Estimates from a network trained on simulations for possibly hypothetical materials (not first-principles results).

[ML-DFT-r2SCAN] Cu2Zn3O4 (Pmc2_1, #26): bare plasma frequency ωpl = 0.81 eV
[ML-DFT-r2SCAN] Ba6Mg23Si (Fm-3m): bare plasma frequency ωpl = 2.04 eV
[ML-DFT-r2SCAN] Cu3Pt7 (C2/m, #12): bare plasma frequency ωpl = 4.52 eV
[ML-DFT-r2SCAN] Hf6AuGa5 (Amm2): bare plasma frequency ωpl = 3.26 eV